formula; theory; remark; work of interfacial separation [J/m²]
hexagonal AlN(0001)B grown on antiperovskite Ti₃AlC(100); ML-r2SCAN+rVV10; this method failed a lab check; 4.3
face-centered cubic Au(100) grown on orthorhombic La₄O₄Se₃(110); ML-r2SCAN+rVV10; this method failed a lab check; 1.1
orthorhombic Sb₂Se₃(100) grown on tetragonal GeO₂(110), coincidence cell 2; ML-r2SCAN+rVV10; this method failed a lab check; 0.4
body-centered cubic Li(110) grown on cubic BaTe(100); ML-r2SCAN+rVV10; this method failed a lab check; 0.5
cubic ZrC(100) grown on monoclinic Ni₃Sn₄(201̄); ML-r2SCAN+rVV10; this method failed a lab check; 1.9
TiSi₂(010) [Cmcm] grown on orthorhombic Si₂CN₄(100); ML-r2SCAN+rVV10; this method failed a lab check; 1.8
cubic NaF(100) grown on rhombohedral Al₂O₃(011̄2); ML-r2SCAN+rVV10; this method failed a lab check; 1.0
α-Ge₃N₄(101̄0) grown on orthorhombic La₄O₄Se₃(100); ML-r2SCAN+rVV10; this method failed a lab check; 1.5